# Properties predicted by machine learning for real and hypothetical materials (not simulated directly)

| formula | space group | system | theory | remark | result |
|---|---|---|---|---|---|
| AsBrRa2 | R-3m, rhombohedral | - | ML-HSE06 | - | estimated direct band gap with SOC 1.71 eV |
| Ba2Co(SO3)2Br2 | P-1 | at 300 K | ML-r2SCAN+U | - | lattice thermal conductivity κL for 100 nm grains 0.78 W/(m·K) |
| AgAuO6Ra4 | Cmcm, orthorhombic | La-for-Ra substitution (La_Ra), in the growth that favours it most | ML-r2SCAN with HSE06 band edges | further charges may be stable | E_form at the VBM (q = +1) -0.84 eV |
| AuBa3In | C2/m, monoclinic | - | ML-r2SCAN | - | energy width ΔE of the hyperbolic window 0.000 eV |
| BaLiO6RhRu | Cm, monoclinic | - | ML-HSE06 | - | magnetisation μ0M 0.008 T |
| Ga2SiSn8 | P21/m, monoclinic | - | ML-r2SCAN | - | bulk modulus under hydrostatic loading 45 GPa |
| CuGaLaSi2 | I-4m2, tetragonal | - | ML-r2SCAN | - | ε2 at 633 nm 23.3 |
| CaO6P2 | P212121, orthorhombic | - | ML-r2SCAN | - | max. phonon frequency 1322 cm^-1 |